Machine-learning estimates, not calculations

Crystal, Symmetry, Case, Functional, Remark, Result
hexagonal boron nitride, "P63/mmc, #194", "Pd interstitial migration, q = +2", ML-r2SCAN, -, migration barrier 0.42 eV
2H-molybdenum disulfide, -, complex of a Cu interstitial and a Na interstitial, estimated HSE06, -, binding energy (positive if bound) for E_F at the CBM 0.62 eV
InGaZnO4, P2/m, "Si on Zn's site next to a vacancy of Ga, an ordered alloy", ML-estimated HSE06, -, binding energy (positive if bound) for (Si_{Zn}-V_{Ga})^{2+} from Si_{Zn}^{2+} + V_{Ga}^{0} 0.64 eV
monoclinic hafnium oxide, -, complex of a substitutional W impurity at the Hf site and a Cu interstitial, ML-estimated HSE06, -, binding energy (positive if bound) for neutral pair from neutral constituents 0.96 eV
2H-aluminum nitride, -, complex of a substitutional Ga impurity at the Al site and a substitutional Te impurity at the N site, ML-predicted HSE06, -, binding energy (positive if bound) for E_F at the CBM 0.68 eV
ZrSiO4, I41/amd, Mg on Si's site next to a vacancy of O, ML-HSE06, -, binding energy (positive if bound) for (Mg_{Si}-V_{O})^{2+} from Mg_{Si}^{0} + V_{O}^{2+} 1.79 eV
zinc-blende gallium arsenide, "F-43m, #216", "Re interstitial migration, q = +1", ML-predicted r2SCAN, -, migration barrier 1.08 eV
cuprite cuprous oxide, -, complex of a substitutional Mn impurity at the Cu site and a native Cu interstitial, ML-HSE06, shallow levels aren't counted, (+/2+) CTL above the VBM 0.53 eV
cubic indium oxide, -, complex of a substitutional Be impurity at the In site and a substitutional Be impurity at the In site, estimated HSE06, shallow levels aren't counted, (2-/-) CTL above the VBM 1.81 eV
α-quartz silica, "P3221, #154", "Ag interstitial migration, q = +2", ML-estimated r2SCAN, -, migration barrier 0.17 eV
m-zirconia, -, complex of a substitutional Fe impurity at the Zr site and a substitutional Y impurity at the Zr site, ML-estimated HSE06, -, binding energy (positive if bound) for (Fe_{Zr}-Y_{Zr})^{2+} from Fe_{Zr}^{+} + Y_{Zr}^{+} 0.39 eV
2H-tungsten diselenide, -, complex of a substitutional Ag impurity at the W site and a C interstitial, ML-estimated HSE06, shallow levels aren't counted, (-/0) CTL above the VBM 0.59 eV
zinc-blende GaP, F-43m, Ag on Ga's site next to Se on P's site, ML-predicted HSE06, shallow levels aren't counted, (-/0) CTL above the VBM 0.47 eV
rock-salt titanium nitride, "Fm-3m, #225", diffusion of the Ca_{N}-V_{N} complex, surrogate r2SCAN, -, migration barrier 3.33 eV
rock-salt zirconium nitride, "Fm-3m, #225", B interstitial migration, ML-r2SCAN, -, migration barrier 1.67 eV
α-alumina, -, complex of a substitutional Lu impurity at the Al site and an O monovacancy, estimated HSE06, shallow levels aren't counted, (0/+) CTL below the CBM 3.84 eV